# Surrogate-model predictions for materials that may not exist (not calculations)

La2HfGe2O8F2 (P-1) by ML-PBE0 => estimated bandgap energy 6.88 eV
Ti5NbB8W (P2) by ML-r²SCAN => estimated bandgap energy 0.00 eV
BiTaO4 (Amm2), (0 3 1) face, from the bulk band edges by ML-r²SCAN => IP 6.99 eV
ordered Mg0.5Hg0.5SiAs2 (I-4) by ML-r²SCAN => conduction-band effective mass 0.104 m0